Task: estimate the ML-r2SCAN result for intermetallic Pt9Be7In2 (Cmmm).
Answer: bulk modulus 203 GPa

Q: What does ML-r2SCAN+rVV10 give for glassy Al2O3-HfO2-Ta2O5 (molar ratio 34.1:51.9:14.1) (remark: a learned potential made the glass)?
A: The density is 6.81 g/cm³.

Q: What does ML-r2SCAN+rVV10 give for amorphous Si81Zr19 oxynitride with 30% N (remark: a learned potential made the glass)?
A: The Young's modulus is 114 GPa.

Task: estimate the ML-r2SCAN with HSE06 band edges result for a Ti_Hf center in HfTiO4 (hafnium titanium oxide) (P2/c) (in the growth environment that most promotes this defect) (remark: further charges may be stable).
Answer: formation energy with Fermi level in mid gap 1.06 eV

Q: What does an ML model of the study of a defect (r2SCAN+rVV10, against HSE06's band edges) give for interstitial H in Rb2PbSnSb2 (P3m1) (remark: further charges may be stable)?
A: The defect's formation energy in mid-gap, under the growth that favours it is 1.24 eV.

Task: estimate the ML-r2SCAN and HSE06 result for LaYSc2O6 (Pmc21).
Answer: electronic permittivity 4.19

Task: estimate the ML-r2SCAN+rVV10 result for Pm-3m BaNbO3(100) on Imma BaAg2(011) (remark: this method failed a lab check).
Answer: work of separation 1.24 J/m²

Q: What does ML-HSE06 give for the (010) surface of Pb2SnSe3 (lead tin selenide) (Pban) (from the bulk band edges)?
A: The ionization potential is 4.39 eV.

Q: What does ML-r2SCAN+D3 give for glassy S71Ge18Si11 (remark: a learned potential made the glass)?
A: The estimated gap without tail states is 2.52 eV.

Task: estimate the ML-r2SCAN+rVV10 result for the interface between Os(0001) and MgTiO3(0001) (remark: this method failed a lab check).
Answer: work of separation 0.85 J/m²

Task: estimate the ML-r2SCAN+rVV10 with HSE06 band edges result for the hexagonal LaZn5(0001)/rhombohedral B(10-11) contact (remark: this method failed a lab check).
Answer: electron barrier 1.47 eV

Q: What does ML-r2SCAN give for B2Si2O7 (Fd-3m)?
A: The electronic permittivity by r2SCAN is 3.27.

Task: estimate the ML-r2SCAN result for Zr6ON(0001) surface (R-3).
Answer: work function 4.11 eV

Q: What does ML-r2SCAN+rVV10 give for HfTi2Se6 (hafnium titanium selenide) (P-31m) (temp. 300 K)?
A: The isotopically pure lattice thermal conductivity is 4.7 W/(m K).

Task: estimate the ML-r2SCAN+rVV10 result for two-layer Ni2Al2S5 (remark: this method failed a lab check).
Answer: work of separation 0.297 J/m²

Task: estimate the ML-r2SCAN result for glassy Al2O3-Y2O3-GeO2-TiO2 (molar ratio 50:13.9:26.2:9.8) (remark: a learned potential made the glass).
Answer: estimated gap with tail states 3.65 eV

Task: estimate the ML-r2SCAN with HSE06 band edges result for a Cl_O center in K3Na2NpO6 (potassium sodium neptunium oxide) (C2/c) (remark: further charges may be stable).
Answer: transition level above valence band (+1/0) 1.89 eV

Task: estimate the ML-r2SCAN+rVV10 with HSE06 band edges result for the cubic Si(100)/orthorhombic Sc2Se3(001) interface.
Answer: valence offset (film less substrate) 0.60 eV

Q: What does ML-r2SCAN+rVV10 give for WSi2N4 monolayer/MoSi2(110)?
A: The unrelaxed work of separation is 0.37 J/m².

Q: What does an ML model of a learned potential give for glassy Si0.75Ta0.25O1.91N0.14?
A: The density is 3.50 g/cm³.

Q: What does ML-r2SCAN on a learned potential's paths give for germanium vacancy diffusion in SnGe7 (tin germanide) (P-43m) (path: the easiest)?
A: The migration barrier is 0.65 eV.

Q: What does an ML model of a learned potential give for amorphous Si80La11Ta9 oxynitride with 21% N?
A: The density is 3.43 g/cm³.

Task: estimate the ML-r2SCAN+rVV10 result for glassy Si61Ag33Te6 (remark: a learned potential made the glass).
Answer: density 5.56 g/cm³

Q: What does ML-r2SCAN give for In2SbP (I-42d)?
A: The mean lattice thermal conductivity with one isotope of each element at 300 K by the Boltzmann equation in r2SCAN is 14.6 W/(m K).

Q: What does ML-r2SCAN+rVV10 give for C14H13BN6ORuS (P-1)?
A: The mean electron mass is 6.3 electron masses.

Q: What does ML-r2SCAN with HSE06 band edges give for Ga on Al's site in Al4C3 (R-3m) (in the growth that favours it most) (remark: further charges may be stable)?
A: The formation energy with Fermi level in mid gap is 0.72 eV.

Q: What does ML-HSE06 give for a Nb_Al center in Al2Cu2TeS3 (C2) (remark: further charges may be stable)?
A: The transition level above valence band (0/-1) is 1.94 eV.

Task: estimate the ML-r2SCAN result for the (041) surface of MgSc2O4 (magnesium scandium oxide) (Pbam).
Answer: surface energy 1.38 J/m²

Task: estimate the ML-r2SCAN result for CaCu4P2 (calcium copper phosphide) (P42/mnm) (remark: without LO-TO splitting).
Answer: top optical phonon 325 cm⁻¹

Q: What does ML-r2SCAN+rVV10 with HSE06 band edges give for S on Hg's site in HgCd3Te4 (P-4m2) (remark: further charges may be stable)?
A: The transition level above valence band (+1/0) is 0.17 eV.

Task: estimate the ML-HSE06 result for K6Mg3Cl14 (P3).
Answer: estimated band gap 4.23 eV

Task: estimate the ML-r2SCAN+U+rVV10 result for the (0001) surface of BiFeO3 (bismuth iron oxide) (R-3).
Answer: ionization potential 4.44 eV